# Properties predicted by machine learning for possibly hypothetical materials

At the ML-r²SCAN level, a neutral Ni vacancy in CoNi₄Zn₅ in P4/mmm, tetragonal (Ni-rich) shows an energy of formation of 0.88 eV.